Surrogate-model predictions

1. monoclinic hafnium(IV) oxide, Sn–O complex (Sn(Hf)–O(Hf)): ML-HSE06 hybrid DFT (remark: shallow levels aren't counted) charge-state transition level (0/1-) referenced to the VBM 3.18 eV
2. α-beryllium monoxide, W–Ti complex (W(Be)–Ti(Be)): surrogate HSE06 hybrid DFT (remark: shallow levels aren't counted) charge-state transition level (0/1-) referenced to the VBM 7.54 eV
3. 4H-carborundum, Sb–Cu complex (Sb(C)–Cu(C)): ML-estimated HSE06 hybrid DFT (remark: shallow levels aren't counted) charge-state transition level (2+/1+) referenced to the VBM 0.37 eV
4. monoclinic zirconium(IV) oxide (space group P2_1/c, monoclinic), Be–O complex (Be(i)–O(Zr)): ML-HSE06 hybrid DFT (remark: shallow levels aren't counted) charge-state transition level (0/2-) referenced to the VBM 3.74 eV
5. zinc-blende aluminium arsenide (space group F-43m, cubic), Cl–C complex (Cl(As)–C(As)): ML-predicted HSE06 hybrid DFT (remark: shallow levels aren't counted) charge-state transition level (0/1-) referenced to the VBM 1.72 eV
6. c-boron nitride, H–I complex (H(i)–I(N)): estimated HSE06 hybrid DFT (remark: shallow levels aren't counted) charge-state transition level (3+/1+) referenced to the VBM 2 eV
7. indium gallium zinc oxide (space group P2/m, monoclinic), Zn–Sc complex (Zn(Ga)–Sc(Ga)), chemically ordered alloy: surrogate HSE06 hybrid DFT (remark: shallow levels aren't counted) charge-state transition level (0/1-) referenced to the VBM 0.64 eV
8. CuAu-I ordered In0.5Ga0.5As (space group P-4m2, tetragonal), Mg–Ag complex (Mg(Ga)–Ag(In)), chemically ordered alloy: ML-estimated HSE06 hybrid DFT (remark: shallow levels aren't counted) charge-state transition level (1-/2-) referenced to the VBM 0.36 eV
9. c-elemental silicon, Ni–Sc complex (Ni(i)–Sc(Si)): ML-predicted HSE06 hybrid DFT (remark: shallow levels aren't counted) charge-state transition level (1+/0) referenced to the VBM 0.29 eV
10. alpha-Al2O3 (space group R-3c), C on Al's site next to Li on Al's site: ML-predicted HSE06 hybrid DFT (remark: shallow levels aren't counted) charge-state transition level (2-/3-) referenced to the VBM 5.87 eV
11. monoclinic gallium sesquioxide, K–P complex (K(i)–P(O)): ML-predicted HSE06 hybrid DFT (remark: shallow levels aren't counted) charge-state transition level (5+/4+) referenced to the VBM 0.87 eV
12. wurtzite AlN (space group P63mc), Y on Al's site next to Zn on Al's site: ML-HSE06 hybrid DFT (remark: shallow levels aren't counted) charge-state transition level (0/1-) referenced to the VBM 1.02 eV